Estimates, from a fitted model

For each compound: ML-estimated formation enthalpy [eV/atom]; ML-estimated Debye temperature [K]; ML-estimated highest optical mode frequency [cm-1]; ML-estimated shear modulus [GPa]
In1.95Cd0.05O3 = -1.89, 410, 660, 62
V3Ir0.8Pd0.2 = -0.38, 440, 342, 105
sodium digermanate = -2.05, 410, 916, 29.8
Zn4GeSe6 = -0.70, 250, 271, 25.0
SiPt3 (Pmmn) = -0.59, 250, 367, 65
IrC4O4 = -0.68, 220, 2145, 9.6
Ga2Zn11 = -0.05, 320, 228, 39.6
Cr2Pd5 = -0.10, 320, 230, 65
Zr2Cd17 = -0.11, 210, 172, 29.0
BaSbF7 = -3.08, 260, 645, 20.7
Y3Ga9Co16Ni5 = -0.37, 360, 293, 61
NaH2BrO = -1.36, 260, 2400, 10.8
V3P2 = -0.86, 540, 478, 108
BaIn4 = -0.40, 190, 144, 19.4
Yb0.2Tm0.8 = -0.03, 150, 131, 17.9
Y2CdTe4 = -1.30, 170, 186, 16.3